Machine-learning estimates, not calculations

When Ti on Ga's site next to a vacancy of As in zinc-blende GaAs [F-43m] is calculated with ML-estimated HSE06 (remark: shallow levels aren't counted), the charge-state transition level (0/1-) under the CBM is 0.52 eV. When the O$_{i}$-Li$_{i}$ complex in α-quartz silica is calculated with surrogate HSE06 (remark: shallow levels aren't counted), the charge-state transition level (0/1-) under the CBM is 4.6 eV. When the Ti$_{Si}$-Ge$_{C}$ complex in 4H-silicon carbide is calculated with ML-HSE06 (remark: shallow levels aren't counted), the charge-state transition level (0/1-) under the CBM is 0.11 eV. When the Mg$_{Mo}$-B$_{Mo}$ complex in 2H-molybdenum disulphide [#194] is calculated with ML-predicted HSE06 (remark: shallow levels aren't counted), the charge-state transition level (0/1-) under the CBM is 1.11 eV. When the Si$_{In}$-Ga$_{P}$ complex in zinc-blende indium phosphide [#216] is calculated with estimated HSE06 (remark: shallow levels aren't counted), the charge-state transition level (1+/0) under the CBM is 0.79 eV. We ran surrogate HSE06 on the Cu$_{i}$-H$_{C}$ complex in cubic carbon (C) [#227] (remark: shallow levels aren't counted) and found that its charge-state transition level (0/2-) under the CBM is 2.33 eV. We ran estimated HSE06 on Li on Hf's site next to a vacancy of Hf in monoclinic HfO2 [P21/c] (remark: shallow levels aren't counted) and found that its charge-state transition level (3-/4-) under the CBM is 3.14 eV. When the Sn$_{Si}$-C$_{N}$ complex in beta-silicon nitride [#176] is calculated with estimated HSE06 (remark: shallow levels aren't counted), the charge-state transition level (0/1-) under the CBM is 3.72 eV. When the P$_{O}$-N$_{O}$ complex in monoclinic ordered Hf$_{0.5}$Zr$_{0.5}$O$_{2}$ [#7] (an ordered alloy) is calculated with surrogate HSE06 (remark: shallow levels aren't counted), the charge-state transition level (8+/6+) under the CBM is 4.77 eV. We ran surrogate HSE06 on Ba on In's site next to interstitial F in bixbyite In2O3 [Ia-3] (remark: shallow levels aren't counted) and found that its charge-state transition level (1-/2-) under the CBM is 1.18 eV. When the V$_{O}$-Li$_{Y}$ complex in C-type yttria is calculated with ML-estimated HSE06 (remark: shallow levels aren't counted), the charge-state transition level (0/1-) under the CBM is 1.64 eV. We ran ML-predicted HSE06 on the Li$_{i}$-V$_{O}$ complex in baddeleyite (zirconium dioxide) (remark: shallow levels aren't counted) and found that its charge-state transition level (3+/1+) under the CBM is 1.76 eV.